These calculated values have been blurred a little, so none is exact

{"formula": "B1 MgO", "case": "substitutional N impurity at the O site complexed with an O vacancy", "xc": "approximate DFT-HSE06", "E_CBM - E(0/1-) [eV]": 1.91}
{"formula": "wurtzite GaN", "sg": "P63mc", "case": "substitutional Be impurity at the Ga site complexed with a substitutional Ca impurity at the Ga site", "xc": "approximate DFT-HSE06", "remark": "the host may rearrange around Be_Ga–Ca_Ga(+1)", "E_CBM - E(1+/0) [eV]": 2.91}